Ag4 O5 Si1 (space group I4̄, tetragonal) | ML-DFT-r2SCAN | reflectance at the dip: 5.9 %
Ir1 La5 Sb2 (space group Pbam, orthorhombic) | ML-r2SCAN+rVV10 | reflectance at the dip: 35.2 %
P1 Sc4 Te1 Zn2 (space group P2/m, monoclinic) | ML-DFT-r2SCAN | reflectance at the dip: 36.3 %
LaCuGa3 (space group I-4m2) | ML-DFT-r2SCAN | reflectance at the dip: 53.1 %